ML-r2SCAN+rVV10 predicts that 1L BiOI/NbC(100) has an unrelaxed separation energy per unit area of 0.46 J/m2.
ML-r2SCAN+rVV10 predicts that 1L ZrNCl/IrTe₂ has an unrelaxed separation energy per unit area of 0.22 J/m2.
ML-r2SCAN+rVV10 gives 1L GeS/Zn(0001) an unrelaxed separation energy per unit area of 0.54 J/m2.
ML-r2SCAN+rVV10 predicts that 1L GaSe/ZrSiS has an unrelaxed separation energy per unit area of 0.27 J/m2.
ML-r2SCAN+rVV10 predicts that 1L SnS/ZrSiTe has an unrelaxed separation energy per unit area of 0.33 J/m2.
ML-r2SCAN+rVV10 gives monolayer MoSe2 on Hf(0001) an unrelaxed separation energy per unit area of 2.11 J/m2.
ML-r2SCAN+rVV10 gives 1L WSi₂N₄/Au(100) an unrelaxed separation energy per unit area of 0.50 J/m2.
ML-r2SCAN+rVV10 predicts that 1L MoSe₂/ZrC(100) has an unrelaxed separation energy per unit area of 0.56 J/m2.